Output of a DFT surrogate for known or invented materials:

Sc4InSi3 (space group P4/mmm) was studied in ML-DFT (r2SCAN), where its reflectance R(λ_dip) equals 46.0 %.

Within ML-HSE06+D3, MgCa3Te4 (space group I-42m) is found to have a predicted min. direct gap of 3.47 eV.

Ca2OP2Sr2 (space group I4/mmm, no. 139) was studied in ML-r2SCAN+rVV10, where its Debye temperature from the mean phonon frequency equals 373 K.

V_S[0] in S5SiTm5 (space group C2/m, no. 12) (S-rich) was studied in ML-r2SCAN+rVV10 (remark: 4f moments left out), where its change in net magnetisation equals 0.01 μB.

Within ML-r2SCAN shifted to the HSE06 gap, Ba2O8Pt3 (space group Pmn21, no. 31) is found to have a refractive index n_c at 589 nm of 2.42.

Within ML-r2SCAN+rVV10, Cs2GaAlSe4 (space group I-4) is found to have a cohesive energy of 3.61 eV per atom.

AlGaP2Se8 (space group P222, no. 16) was studied in ML-r2SCAN+rVV10, where its net magnetic moment μ equals 0.000 μB/atom.

Ag9K6O20Sb5 (space group R3c, no. 161) was studied in ML-DFT (r2SCAN), where its absolute value of the hydrostatic piezoelectric modulus d_h equals 0.35 pC/N.

AuGa2N3 (space group Imm2, no. 44) (at 300 K) was studied in ML-DFT (r2SCAN), where its Γ_4ph as a percentage of Γ_total for heat-carrying phonons equals 10.4.

Within ML-hybrid DFT (HSE06), a (001) slab of ClFRa (space group P4/nmm, no. 129) (from the bulk band edges) is found to have an electron affinity of 1.22 eV.

Within ML-r2SCAN with spin–orbit coupling, BiKMoO5 (space group C2/c, no. 15) is found to have a spin splitting of the valence band of 0.00 meV.

Fe4Ir3 (space group C2/m, no. 12) was studied in ML-DFT (r2SCAN), where its maximum on-site magnetic moment equals 3.18 μB.